Estimates, from a fitted model

For each compound: ML-estimated formation energy [eV/atom]; ML-estimated volume modulus [GPa]
BaEu<sub>2</sub>Se<sub>7</sub>Zr<sub>2</sub>: -1.94, 55
K<sub>6</sub>Al<sub>4</sub>Hg<sub>3</sub>Se<sub>12</sub>: -1.08, 22.9
YbCrS<sub>3</sub>: -1.52, 88
AgSb: 0.02, 58
LiPrO2 [R-3m]: -3.10, 108
monoclinic HfTi<sub>2</sub>O<sub>6</sub> [C2/m]: -3.44, 176
LaLu<sub>2</sub>Pb<sub>3</sub>: -0.63, 57
BH<sub>2</sub>HgBr<sub>2</sub>: -0.47, 11.8
Li2Pr5I3O7: -3.07, 51
Gd<sub>2</sub>CoO<sub>4</sub>: -3.05, 144
CeGeO<sub>4</sub> (cerium(IV) germanate): -2.84, 171
N<sub>11</sub>S<sub>3</sub>: 0.76, 8.9
trigonal Se<sub>0.94</sub>Te<sub>0.06</sub> [P3<sub>1</sub>21]: 0.01, 15.8
LiSO<sub>2</sub>(AsO<sub>4</sub>): -1.67, 60
YIO: -3.02, 37.8
AgNdF<sub>4</sub>: -3.25, 81
Zr<sub>0.44</sub>Y<sub>0.56</sub>O<sub>1.926</sub>: -3.82, 164
As<sub>9</sub>S<sub>2</sub>: -0.06, 19.2
Mg<sub>2</sub>Ge<sub>3</sub>C<sub>2</sub>: 0.12, 81
TiPb2Se4: -0.76, 33.4
K<sub>3</sub>Na<sub>2</sub>TbZnBr<sub>10</sub>: -1.90, 15.4
tetragonal In<sub>3</sub>Al [I4/mmm]: -0.01, 46.7
monoclinic Ho<sub>4</sub>O<sub>4</sub>Te<sub>4</sub>Ti [C2/m]: -2.64, 54
Pt<sub>0.9409</sub>Ge<sub>0.0291</sub>S<sub>2</sub>: -0.37, 49.6